# Values estimated by a neural network for possibly hypothetical materials (not simulated directly)

compound & method & unrelaxed work of separation [J/m²] \\
\hline
monolayer WSSe (Se side down) contacted by Pd(111) & ML-r2SCAN+rVV10 & 1.16 \\